Estimates, from a fitted model

For each compound: ML-estimated shear modulus [GPa]; ML-estimated thermal conductivity [W/(cm K)]; ML-estimated modulus of compression [gigapascals]; ML-estimated atomic volume Ω [Å³/atom]
H3GaCN: 10 0.0267 15 11.32
NaEuF3: 28 0.0229 53 15.17
Zn2Fe: 44 0.211 110 13.65
Ce3Ni4Sn13: 38 0.167 79 22.5
Mg1.3Ca0.7Si0.44Sn0.55Bi0.01: 37 0.0227 48 24.8
ZrN2: 170 0.271 280 10.11
TbAlCu4: 52 0.303 110 15.12
Ti4GaO3: 90 0.0463 190 11.76
SeNbV: 62 0.071 120 16.55
Dy0.95Ce0.05AgSb2: 32 0.174 71 24.0
Cu0.4Pd0.6: 48 0.92 170 13.62
CoPbF6: 21 0.0202 23 13.96
In2S0.06O2.94: 64 0.082 180 12.95
RuGe2: 90 0.061 170 15.29
AlNi2C: 72 0.256 170 10.28
PrPCS2: 23 0.0172 46 20.9
Ce3Ag6Ga2: 22 0.088 67 21.8
Mg4Rh7Sb6: 57 0.186 120 17.55
TmCo3Ga2: 71 0.143 140 14.59
HTe0.02Se1.98: 7.7 0.0139 14 20.4
Al1.8188In0.1582Fe0.028Si0.995O5: 100 0.067 180 10.29
Mo0.9975Co0.0025: 130 1.55 270 15.51
Ba2Cl2O: 15 0.0124 37 27.8
Ba4TaTi2Ag3S12: 27 0.00458 53 23.3